Machine-learning estimates, not calculations

| Compound | Method | Remark | Result |
|---|---|---|---|
| tetragonal AgGaSe2(103) with a tetragonal NbP(001) overlayer | surrogate r²SCAN+rVV10 | this method failed a lab check: work of separation | separation work 2.63 J m⁻² |
| tetragonal YB4(001) with an orthorhombic TiSi(210) overlayer | surrogate r²SCAN+rVV10 | - | separation work 3.01 J m⁻² |
| cubic GaP(100) with a cubic Ge(100) overlayer | surrogate r²SCAN+rVV10 | - | separation work 1.63 J m⁻² |
| orthorhombic Sr2Si(100) with a hexagonal Ta2AlC(0001) overlayer | surrogate r²SCAN+rVV10 | this method failed a lab check: work of separation | separation work 1.39 J m⁻² |
| rhombohedral BiAlO3(11-20) with a tetragonal BaSrTi2O6(100) [perovskite (110)] overlayer | surrogate r²SCAN+rVV10 | - | separation work 3.03 J m⁻² |
| monoclinic ZrS3(001) with an orthorhombic CsCuO(010) overlayer | surrogate r²SCAN+rVV10 | - | separation work 0.38 J m⁻² |
| I41/amd YSi2(001) on P-3m1 TiTe2(0001) | surrogate r²SCAN+rVV10 | - | separation work 0.46 J m⁻² |
| cubic C(100) with a rhombohedral KLaO2(10-14) overlayer | surrogate r²SCAN+rVV10 | - | separation work 2.08 J m⁻² |
| cubic RbCl(100) with a cubic V3Ge(100) overlayer | surrogate r²SCAN+rVV10 | this method failed a lab check: work of separation | separation work 0.89 J m⁻² |
| rhombohedral KNdS2(10-11) with an orthorhombic YF3(111) overlayer | surrogate r²SCAN+rVV10 | - | separation work 0.89 J m⁻² |
| rhombohedral RbDyO2(10-14) with a cubic YB12(110) overlayer | surrogate r²SCAN+rVV10 | this method failed a lab check: work of separation | separation work 1.41 J m⁻² |
| cubic BaSnO3(100) with a monoclinic BiSe2(100) overlayer | surrogate r²SCAN+rVV10 | - | separation work 1.07 J m⁻² |
| orthorhombic MgGeN2(100) with a trigonal MgBr2(0001) overlayer | surrogate r²SCAN+rVV10 | - | separation work 0.35 J m⁻² |
| hexagonal BN(0001) with a hexagonal CdBr2(0001) [4H polytype] overlayer | surrogate r²SCAN+rVV10 | - | separation work 0.26 J m⁻² |
| TiN(001) on PdSi(011) (MnP structure) | surrogate r²SCAN+rVV10 | this method has passed no lab check, and failed one on pairs that react | ideal work of separation (W_sep) 1.65 J m⁻² |
| tetragonal YVO4(100) with a monoclinic HgCdO2(100) overlayer | surrogate r²SCAN+rVV10 | - | separation work 1.11 J m⁻² |